Estimated by a model fitted to DFT

4H-SiC, Cl substituting for Si next to an O_C substitution by estimated HSE06 → defect-pair binding energy for Cl_Si(+1) + O_C(+1) → Cl_Si–O_C(+2) 2.29 eV
monoclinic ZrO2 (P21/c), nearest-neighbour pair of W occupying one Zr site and substitutional Li on the Zr site by ML-predicted HSE06 → binding energy (positive if they attract) (Li_Zr(-3) + W_Zr(+1) → Li_Zr–W_Zr(-2)) 0.9 eV